Predictions of a model fitted to DFT for real and hypothetical materials (not simulated directly).

| Formula | Symmetry | Theory | α_dir(589 nm) [per μm] |
|---|---|---|---|
| monoclinic MgCaCl₄ | C2/m, #12 | ML-r²SCAN+rVV10 shifted to the HSE06 gap | 0.0 |